ML estimates for materials that may not exist (not first-principles results):

ML-r2SCAN run on amorphous Si–Ta–Al–O–N (21 at.% Si, 8 at.% Ta, 4.3 at.% Al, 62.6 at.% O and 4 at.% N) (remark: a learned potential made the glass) finished: estimated bandgap energy with band tails included = 3.24 eV
ML-HSE06 run on Rb2Pb3O6(20-1) surface (space group C2/m, No. 12), from the bulk band edges finished: VBM depth below vacuum = 4.71 eV
ML-r2SCAN+rVV10 with HSE06 band edges run on Sb4TeSe5 (space group P21/m, No. 11), H interstitial defect (H_i), at the chemical potential limit most favorable to the defect (remark: further charges may be stable) finished: defect formation energy E^f for a mid-gap Fermi level = 1.12 eV
ML-r2SCAN run on crystalline Ru3Nb/HfSiO4 gate stack, with 4.5 interfacial O atoms per nm² (remark: a learned potential made the glass) finished: unrelaxed W_sep = 1.61 J/m²
ML-r2SCAN run on Ti5Si3 (space group Cmcm) finished: bulk resistivity at room temperature = 52 μΩ·cm
ML-r2SCAN run on lanthanum in aluminum at 750 K finished: GB segregation free energy = -1.79 eV
ML-r2SCAN and r2SCAN+rVV10 run on Li2In2SeS3 (space group C2, No. 5) finished: low-frequency dielectric constant = 7.7
ML-RPBE run on BiLaS3(11-20) surface (space group R3c, No. 161) finished: energy of hydrogen adsorption with the revised Perdew–Burke–Ernzerhof (RPBE) functional = 0.44 eV
an ML model of a dielectric-dependent hybrid + SOC run on NaTaO3/BaTiO3, pseudomorphic on SrTiO3(001) (remark: this method failed a lab check) finished: conduction band offset of BaTiO3 with respect to NaTaO3 = -0.55 eV
ML-r2SCAN run on amorphous SiO2/HfO2 gate stack with 75% Ta–25% Zr oxide dipole layer (remark: a learned potential made the glass; this method failed a lab check; the HfO2 is largely crystalline) finished: threshold voltage shift = -0.155 V
ML-r2SCAN run on antiperovskite tetracobalt nitride finished: direction-averaged coefficient of linear thermal expansion (CLTE) at 300 K = 9.8 10⁻⁶/K
ML-r2SCAN+rVV10 run on tetragonal Zr3Te (110) grown on trigonal CaSb2O6 (11-20) (remark: this method failed a lab check) finished: interfacial work of separation = 5.35 J/m²